GeSn (12.5% Sn)/Si0.125Ge0.78125Sn0.09375 interface (substrate: Si0.5Ge0.5(110)); ML-HSE06 + spin-orbit coupling (remark: this method failed a lab check); electron barrier from the first layer into the second: 0.09 eV
Y2Mg4SnPtO9 in Cmce; ML-r2SCAN meta-GGA; mean electron effective mass: 0.63 electron masses
LuMgAlO4 in Pnma, (103) slab; ML-r2SCAN meta-GGA; ionization potential: 5.84 eV
As2Te3 (arsenic(III) telluride) in P-1, point defect Ir_As, in the growth that favours it most; ML-r2SCAN+rVV10 with HSE06 band edges (remark: further charges may be stable); formation energy with Fermi level in mid gap: 1.86 eV
non-crystalline Ge22.8Te7.5B3.7O66; ML-r2SCAN meta-GGA (remark: a learned potential made the glass); static dielectric constant: 8.0
Nb6Cr3Fe3C2 in Imm2; ML-r2SCAN meta-GGA; predicted band gap: 0.00 eV
BaZr0.75Ti0.25O3/KTa0.75Nb0.25O3 interface (substrate: Ba0.5Sr0.5HfO3(001)); an ML model of a dielectric-dependent hybrid + spin-orbit coupling (remark: this method failed a lab check); electron barrier from the first layer into the second: -0.78 eV
ZrS3 (zirconium trisulphide) in P21/m, point defect F_S; ML-r2SCAN+rVV10 with HSE06 band edges (remark: further charges may be stable); transition level above valence band (+1/0): 1.88 eV
CsNa2BN2 in I4/mmm, (101) slab; ML-r2SCAN+rVV10; ionization potential: 1.82 eV
Pd7Ru3 in C2/m; ML-r2SCAN meta-GGA; formation energy: 0.10 eV per atom
Mg7Tl7CoF24 in P63/mmc; ML-r2SCAN+U and HSE06; electronic permittivity: 2.75
Fe2Sc in Fmmm, (115) slab; ML-r2SCAN meta-GGA; surface energy: 1.94 J/m²